Within ML-r2SCAN, the (010) surface of BaAg2Te2 in Pnma is found to have a VBM depth below vacuum of 4.6 eV.
KAgZnO2 in C2/c (at a temperature of 300 K) was studied in ML-r2SCAN, where its phonon thermal conductivity of the isotopically pure crystal equals 1.9 W/(m K).